# Machine-learning estimates (not first-principles results)

According to ML-r2SCAN, Sr3Mg7Zn2 in R-3m has a cohesive energy of 1.75 eV/atom.
According to ML-r2SCAN, YPd2SbSi in I4mm has a cohesive energy of 4.79 eV/atom.
At the ML-r2SCAN level, Ga2Sc2Te in Ima2 shows a cohesive energy of 4.04 eV/atom.
According to ML-r²SCAN+rVV10, Al2PoS4 in I4/m has a cohesive energy of 4.05 eV/atom.
At the ML-r²SCAN+rVV10 level, C9H10ClCuNO3P in P-1 shows a cohesive energy of 4.80 eV/atom.
According to ML-r²SCAN+rVV10, ordered Zr0.6Ti0.4O2 in P2_1 has a cohesive energy of 7.39 eV/atom.
According to ML-r2SCAN, MnPtZnSn in F-43m has a cohesive energy of 3.70 eV/atom.
According to ML-r²SCAN+rVV10, C18H24CuN6O6 in P-1 has a cohesive energy of 4.76 eV/atom.
According to ML-r2SCAN, Eu6Mg3Ta2Nb2Pd3 in Amm2 has a cohesive energy of 3.90 eV/atom.
At the ML-r2SCAN level, BaNiSnH2 in P6_3/mmc shows a cohesive energy of 3.28 eV/atom.
At the ML-r2SCAN level, SnNi4Pt in F-43m shows a cohesive energy of 4.69 eV/atom.
At the ML-r²SCAN+rVV10 level, Bi3GeTe2 in Immm shows a cohesive energy of 2.79 eV/atom.
According to ML-r2SCAN, Ca2Zn7F18 in P-1 has a cohesive energy of 4.07 eV/atom.
According to ML-r2SCAN, SrEu(CO2)Br2 in Cm has a cohesive energy of 5.27 eV/atom.
According to ML-r²SCAN+rVV10, Ra6CaPu(BO3)6 in R-3 has a cohesive energy of 6.37 eV/atom.
At the ML-r2SCAN level, Y2CoOAl4 in Amm2 shows a cohesive energy of 4.91 eV/atom.
According to ML-r2SCAN, Hf8Co2GeTe in Cm has a cohesive energy of 5.92 eV/atom.
At the ML-r²SCAN+rVV10 level, YGa2O4 in P6_3 shows a cohesive energy of 5.71 eV/atom.
At the ML-r2SCAN level, MnScGaS4 in P-1 shows a cohesive energy of 4.51 eV/atom.
According to ML-r²SCAN+rVV10, CrVSe4 in P-6m2 has a cohesive energy of 4.00 eV/atom.
According to ML-r2SCAN, HfGeCo2 in Amm2 has a cohesive energy of 5.28 eV/atom.
According to ML-r2SCAN, Sn2Pt3Al5 in Cmc2_1 has a cohesive energy of 4.87 eV/atom.
According to ML-r2SCAN, Pu3CuSiS7 in P6_3 has a cohesive energy of 4.93 eV/atom.
At the ML-r2SCAN level, LiRhSn4 in I4/mcm shows a cohesive energy of 3.65 eV/atom.